# Learned estimates of DFT results for real and hypothetical materials (not calculations)

Within ML-r²SCAN+rVV10, amorphous Sn44In43Si7Nb6 oxide (remark: a learned potential made the glass) is found to have a density (d) of 6.33 g/cm^3.